{"compound": "Fe₂Na₂O₁₀TlV₂", "space_group": "#2", "method": "ML-r2SCAN+U", "electron effective mass [electron masses]": 6.1}
{"compound": "Zr8H10N14O4", "space_group": "P-1", "method": "ML-r2SCAN+rVV10", "electron effective mass [electron masses]": 1.77}
{"compound": "AuO₄Pd₂STl₄", "space_group": "#2", "system": "carriers: both", "method": "ML-HSE06 with spin-orbit coupling where it matters, over all directions", "electron effective mass [electron masses]": 0.57}
{"compound": "Bi₂FeHf₂Ni", "space_group": "#122", "method": "ML-DFT (r2SCAN)", "electron effective mass [electron masses]": 0.77}
{"compound": "Ca2GdSbO6", "space_group": "Pc", "method": "ML-DFT (r2SCAN)", "electron effective mass [electron masses]": 0.70}
{"compound": "SeTe₂Tm₂", "space_group": "#166", "method": "ML-DFT (r2SCAN)", "electron effective mass [electron masses]": 0.44}
{"compound": "BaIO₆Y", "space_group": "#149", "method": "ML-DFT (r2SCAN)", "electron effective mass [electron masses]": 0.71}
{"compound": "MgCl2·2H2O", "space_group": "C2/m", "method": "ML-r2SCAN+rVV10", "electron effective mass [electron masses]": 0.42}
{"compound": "La2ZnCdGa4Cu4P22", "space_group": "P-1", "method": "ML-r2SCAN+rVV10", "electron effective mass [electron masses]": 0.49}
{"compound": "Bi₂Ga₈H₁₀", "space_group": "#14", "method": "ML-r2SCAN+rVV10", "electron effective mass [electron masses]": 0.35}
{"compound": "NbRbS₆Se", "space_group": "#143", "method": "ML-DFT (r2SCAN)", "electron effective mass [electron masses]": 2.33}
{"compound": "CaCu₂F₁₈Ge₆", "space_group": "#120", "method": "ML-DFT (r2SCAN)", "electron effective mass [electron masses]": 3.2}
{"compound": "Mn5ZnS2Cl4F6", "space_group": "P1", "method": "ML-r2SCAN+U", "electron effective mass [electron masses]": 5.7}
{"compound": "GeLi₂NiO₄", "space_group": "#31", "method": "ML-r2SCAN+U", "electron effective mass [electron masses]": 0.70}
{"compound": "CsCu5Se3", "space_group": "Pmma", "method": "ML-DFT (r2SCAN)", "electron effective mass [electron masses]": 0.35}
{"compound": "F₆PbZn₂", "space_group": "#162", "method": "ML-DFT (r2SCAN)", "electron effective mass [electron masses]": 0.61}
{"compound": "CuF₃₁Ge₁₆", "space_group": "#1", "method": "ML-DFT (r2SCAN)", "electron effective mass [electron masses]": 7.5}
{"compound": "AgF₅Rb₂", "space_group": "#123", "method": "ML-DFT (r2SCAN)", "electron effective mass [electron masses]": 1.17}
{"compound": "AgCuGeSe₄Zn", "space_group": "#82", "method": "ML-r2SCAN+rVV10", "electron effective mass [electron masses]": 0.079}
{"compound": "Co₃InRb₁₅Se₁₅Y", "space_group": "#5", "method": "ML-DFT (r2SCAN)", "electron effective mass [electron masses]": 19.6}
{"compound": "GeMgMnSe₆Zn₂", "space_group": "#115", "method": "ML-r2SCAN+rVV10", "electron effective mass [electron masses]": 0.250}
{"compound": "CeGdLi₂O₂Se₂", "space_group": "#99", "method": "ML-DFT (r2SCAN)", "electron effective mass [electron masses]": 3.7}
{"compound": "Ni₂O₈Si₃", "space_group": "#12", "method": "ML-r2SCAN+U", "electron effective mass [electron masses]": 12.7}
{"compound": "H15C17N8O8", "space_group": "Ima2", "method": "ML-r2SCAN+rVV10", "electron effective mass [electron masses]": 11.0}
{"compound": "NaRb2CrH6", "space_group": "Fm-3m", "method": "ML-DFT (r2SCAN)", "electron effective mass [electron masses]": 0.94}
{"compound": "Rb₂SnTe₄Th", "space_group": "#10", "method": "ML-r2SCAN+rVV10", "electron effective mass [electron masses]": 0.77}
{"compound": "NiTe6O13", "space_group": "P-1", "method": "ML-r2SCAN+U", "electron effective mass [electron masses]": 3.1}
{"compound": "SiPF7", "space_group": "P213", "method": "ML-r2SCAN+rVV10", "electron effective mass [electron masses]": 4.1}
{"compound": "MnSiS3", "space_group": "I212121", "method": "ML-r2SCAN+U", "electron effective mass [electron masses]": 2.19}
{"compound": "AgCsKS₄Ta", "space_group": "#15", "method": "ML-r2SCAN+rVV10", "electron effective mass [electron masses]": 3.1}
{"compound": "SnGe3S4", "space_group": "R3", "method": "ML-DFT (r2SCAN)", "electron effective mass [electron masses]": 0.63}
{"compound": "C12H16N6O6", "space_group": "P21/c", "method": "ML-r2SCAN+rVV10", "electron effective mass [electron masses]": 6.6}